ML-r2SCAN predicts that La2Ir2Ti2B (#12) has a bulk modulus K of 93 GPa.

ML-r²SCAN+rVV10 predicts that Bi3Sb8Pb3C2 (#12) has a bulk modulus K of 33.6 GPa.

ML-r2SCAN predicts that Sr2Rh2Al (C2/c) has a bulk modulus K of 65 GPa.

ML-r2SCAN gives MnNb3CoTe3 (P2/m) a bulk modulus K of 41.2 GPa.

ML-r²SCAN+rVV10 predicts that Rb3As2O (#55) has a bulk modulus K of 20.5 GPa.

ML-r²SCAN+rVV10 predicts that RuTe3 (#14) has a bulk modulus K of 72 GPa.

ML-r²SCAN+rVV10 predicts that Ag2MgSnSe4 (P21) has a bulk modulus K of 48.4 GPa.

ML-r²SCAN+rVV10 gives KNaCa2N2 (Pnma) a bulk modulus K of 48.0 GPa.